Surrogate-model predictions

formula  symmetry  system  method  remark  result
hexagonal La2O3  P-3m1  C on La's site next to W on La's site  ML-HSE06  -  Eb (C_La′′′′′ + W_La′ ⇌ (C_La-W_La)′′′′′′, positive = bound) 1.09 eV
wurtzite gallium mononitride  P63mc, No. 186  Si_Ga-Fe_i complex  surrogate HSE06  -  Eb (Si_Ga^• + Fe_i^•• ⇌ (Si_Ga-Fe_i)^•••, positive = bound) -1 eV
diamond (carbon)  -  Be_C-Zr_C complex  ML-HSE06  -  Eb (n-type limit, EF = Ec, positive = bound) -0.81 eV
Si2N2O  Cmc21  As on N's site next to interstitial vanadium (V, which isn't a vacancy)  estimated HSE06  -  Eb (p-type limit, EF = Ev, positive = bound) -0.62 eV
diamond cubic elemental silicon  Fd-3m, No. 227  Cl_i-Fe_i complex  ML-HSE06  shallow levels aren't counted  E(+1/+2) - E_VBM 0.14 eV
2H-tungsten(IV) selenide  P63/mmc, No. 194  F_Se-Nb_W complex  ML-estimated HSE06  -  Eb (F_Se^× + Nb_W′ ⇌ (F_Se-Nb_W)′, positive = bound) 0.41 eV
4H-carborundum  -  I_C-Ti_Si complex  ML-HSE06  shallow levels aren't counted  E_CBM - E(+2/+3) 1.77 eV
wurtzite aluminium nitride  -  Li_Al-Li_i complex  ML-estimated HSE06  shallow levels aren't counted  E(-1/0) - E_VBM 1.18 eV
2H-moly disulfide  -  Na_Mo-Sr_Mo complex  estimated HSE06  -  Eb (Na_Mo′ + Sr_Mo′ ⇌ (Na_Mo-Sr_Mo)′′, positive = bound) 1.26 eV
corundum (aluminum(III) oxide)  -  Be_Al-C_Al complex  ML-HSE06  -  Eb (Be_Al′ + C_Al′′′ ⇌ (Be_Al-C_Al)′′′′, positive = bound) -0.68 eV
MgO  Fm-3m  Al on Mg's site next to interstitial N  estimated HSE06  shallow levels aren't counted  E(0/+1) - E_VBM 2.56 eV
HfZrO4  Pc  C on O's site next to Mn on Zr's site, an ordered alloy  surrogate HSE06  shallow levels aren't counted  E(+2/+4) - E_VBM 2.64 eV
bixbyite diindium trioxide  Ia-3, No. 206  Be_In-I_O complex  ML-HSE06  shallow levels aren't counted  E(0/+2) - E_VBM 1.25 eV
orthorhombic hafnium(IV) oxide  Pca21, No. 29  In_Hf-Si_Hf complex  ML-HSE06  -  Eb (In_Hf^• + Si_Hf^• ⇌ (In_Hf-Si_Hf)^••, positive = bound) 0.42 eV
ZrO2  P42/nmc  In migration by the vacancy mechanism, tetragonal, on Zr's site, paired with a vacancy of Zr, charge -5  ML-estimated HSE06  -  migration barrier 2.73 eV
rutile GeO2  P42/mnm  La on Ge's site next to P on Ge's site  estimated HSE06  -  Eb (La_Ge^× + P_Ge^• ⇌ (La_Ge-P_Ge)^•, positive = bound) 0.76 eV